Sr5TeSe4 [I4/m] was studied in ML-r2SCAN+rVV10, where its effective mass of a hole (m*_h) equals 0.8 m₀.

As3Cs2LiNb2O17Sb2 [P-1] was studied in ML-r2SCAN, where its estimated VBM–CBM gap equals 3.3 eV.